Rough figures, taken from calculations and perturbed at random

formula  space group  system  functional  remark  result
anatase TiO2  I41/amd  Al_Ti-N_O complex  approximate HSE06  the host may rearrange around Al_Ti–N_O(0)  charge-neutral pair binding energy 1.37 eV
β-Si3N4  -  P_Si-Si_N pair  approximate HSE06  some electrons of P_Si–Si_N(-3) may be the host's own; P_Si–Si_N can rearrange into a lower defect  binding energy (positive if they attract) (P_Si(-2) + Si_N(-1) → P_Si–Si_N(-3)) 3.43 eV
rutile SnO2  -  complex of substitutional Al on the Sn site and the Ga_Sn substitutional defect at nearest-neighbour separation  approximate HSE06  the host may rearrange around Al_Sn–Ga_Sn(+1); a lower state of Al_Sn–Ga_Sn(+1) may be missing  binding energy with the Fermi level at the valence band's top 0.8 eV
4H-SiC  -  1NN complex of Sc on the Si sublattice with the C_i defect  approximate HSE06  -  complex binding energy for total charge -1 0.36 eV
zinc-blende InP  -  V_P defect directly beside a single Se atom replacing P  approximate HSE06  the host may rearrange around Se_P–v_P(0)  binding energy in the neutral charge state 1.18 eV
diamond-cubic Ge  Fd-3m  nearest-neighbour pair of the Al-on-Ge substitution and Al on the Ge sublattice  approximate HSE06  -  stabilization energy of the pair in Al_Ge(-1) + Al_Ge(-1) → Al_Ge–Al_Ge(-2) -0.46 eV
Hf0.5Zr0.5O2 in hafnia's polar orthorhombic form, with Hf and Zr in alternate (001) planes  -  nearest-neighbour configuration of one H atom in an interstitial position and interstitial O  approximate HSE06  -  binding energy (positive if they attract) (H_i(-1) + O_i(-2) → H_i–O_i(-3)) 0.12 eV
rock-salt MgO  -  complex of an aluminum atom occupying a magnesium site and lithium substituting for magnesium  approximate HSE06  -  E_B (neutral) 6.61 eV
wurtzite GaN  -  C on Ga's site next to Li on Ga's site  approximate HSE06  -  complex binding energy, C_Ga(+1) + Li_Ga(0) → C_Ga–Li_Ga(+1) 1.75 eV
monoclinic ZrO2  -  Y substituting for Zr and a single Cl atom replacing O on neighbouring sites  approximate HSE06  the host may rearrange around Cl_O(+3); the host may rearrange around Y_Zr(+1)  binding energy (attraction positive) for Cl_O(+3) + Y_Zr(+1) → Cl_O–Y_Zr(+4) 0.97 eV
zinc-blende BN  -  nearest-neighbor pair of O at a N site and C replacing a N atom  approximate HSE06  -  binding energy of the 0 complex 1.36 eV
monoclinic Ga2O3  -  In on Ga's site next to N on O's site  approximate HSE06  In_Ga–N_O(+5) can rearrange into a lower defect; the host may rearrange around In_Ga–N_O(+5); In_Ga–N_O(+5) may not be converged  energy gain upon In_Ga(0) + N_O(+4) + h⁺ → In_Ga–N_O(+5) -1.72 eV
sapphire (Al2O3)  -  Mg_Al-V_Al complex  approximate HSE06  Mg_Al–v_Al(-4) may not be converged; Mg_Al–v_Al can rearrange into a lower defect; v_Al can rearrange into a lower defect  equilibrium binding energy at mid-gap -0.77 eV
wurtzite ZnO  -  Li substituting for Zn next to Sn at a Zn site  approximate HSE06  Li_Zn probably holds its hole too weakly here  binding energy (positive if they attract) (Fermi level at mid-gap) 1.2 eV
monoclinic HfO2  -  complex of F in place of one O atom and S on the O site  approximate HSE06  F_O–S_O(+5) may not be converged; a level of F_O–S_O may be missing  association energy for F_O(+1) + S_O(+4) → F_O–S_O(+5) -0.52 eV
cubic GaAs  -  Te on the As sublattice in the first coordination shell of a vacancy left by a missing Ga atom  approximate HSE06  v_Ga can rearrange into a lower defect  binding energy at E_F = the conduction band's bottom 1.11 eV